# Approximate values from a learned model for known or invented materials (not calculations)

When the (102) orthorhombic Hf₁₂Nb₅Ru₂O₈ surface (Fmm2) is calculated with ML-r²SCAN, the γ_surf is 2.10 J/m².
We ran ML-HSE06 on monoclinic Sr₂ZnSnSe₄ (P2/m) and found that its predicted band gap Eg is 1.15 eV.
We ran ML-r²SCAN on non-crystalline HfAlTePON (24.7 at.% Hf, 7.7 at.% Al, 3.9 at.% Te, 2.3 at.% P, 35.6 at.% O and 25.8 at.% N) (remark: a learned potential made the glass) and found that its dielectric constant κ (static) is 19.6.
We ran ML-r²SCAN on the amorphous Al₂O₃–CoBa interface (remark: a learned potential made the glass) and found that its unrelaxed W_sep is 1.89 J/m².
When amorphous Zn38In39Bi23 oxide is calculated with ML-r²SCAN+rVV10 (remark: a learned potential made the glass), the energy of formation from the elements is -1.59 eV/atom.
When amorphous Ti20Se61S19 is calculated with ML-r²SCAN (remark: a learned potential made the glass), the dielectric constant κ (static) is 14.0.
When orthorhombic Sb₄H₉Br₃ (Pmc2₁) is calculated with ML-r²SCAN, the incompressibility is 9.6 GPa.
When K vacancy migration in trigonal K₂In₄O₇ (P-31m) (ion charge: 3, path: the easiest) is calculated with ML-HSE06 on a learned potential's paths, the migration barrier Em is 0.73 eV.
We ran ML-r²SCAN on a dilute Rh solute in V (Im-3m) and found that its dissolution energy from the elemental solute is -1.70 eV.
When the (110) surface of MgNb2O4 (Pbcm) (from the bulk band edges) is calculated with ML-r²SCAN, the ionisation energy is 4.06 eV.
When triclinic W₇Se₁₀S₁₂ (P1) is calculated with ML-r²SCAN+rVV10, the incompressibility is 34.3 GPa.
When the (122) surface of Ba4Hf3Ga2Si3 (P-1) is calculated with ML-r²SCAN+rVV10, the γ_surf is 0.78 J/m².
When the (120) orthorhombic Pt₅Mg₂ surface (Cccm) is calculated with ML-r²SCAN, the γ_surf is 1.64 J/m².
We ran ML-r²SCAN on non-crystalline aluminum silicon hafnium oxide (Si/(Al+Si+Hf) = 0.25, Hf/(Al+Si+Hf) = 0.24) (remark: a learned potential made the glass) and found that its dielectric constant κ (static) is 9.2.
When Ba4CaMgSi8B4O28 (Fmm2) is calculated with ML-PBE0, the predicted band gap Eg is 7.60 eV.
We ran ML-DD-RSH-CAM with spin-orbit coupling on monoclinic CuCdBSe₃ (Cc) and found that its predicted band gap Eg is 2.29 eV.
When Mn₃Ga(001) grown on Cu₁₅Si₄(110) is calculated with ML-r²SCAN+rVV10 (remark: this method failed a lab check), the interfacial work of separation is 3.38 J/m².
When amorphous Al0.8Ta0.2O1.03N0.44 on monolayer WSe2 is calculated with ML-r²SCAN with hybrid band edges (remark: a learned potential made the glass; this method failed a lab check), the conduction band offset (barrier for electrons) is 0.92 eV.
When MgGe2O4 (Cmm2) is calculated with ML-r²SCAN and PBEsol+U, the ε(0) is 9.9.
When orthorhombic ThPdSn (Pnma) is calculated with ML-r²SCAN, the formation enthalpy is -0.88 eV/atom.
We ran ML-HSE06 on a (001)-oriented surface of monoclinic BaVO₂(PO₄) (P2₁/c) (from the bulk band edges) and found that its ionisation energy is 8.28 eV.
When hexagonal Y₃Ni₂IrIn₃ (P-62m) is calculated with ML-r²SCAN, the shear modulus is 32.4 GPa.
We ran ML-r²SCAN on non-crystalline Ti-Zr-Hf-O (cation ratio Ti:Zr:Hf = 78:11:11) (remark: a learned potential made the glass) and found that its dielectric constant κ (static) is 29.1.
We ran ML-r²SCAN on rhombohedral CoGa(BSe₃)₂ (R-3) and found that its predicted band gap Eg is 0.50 eV.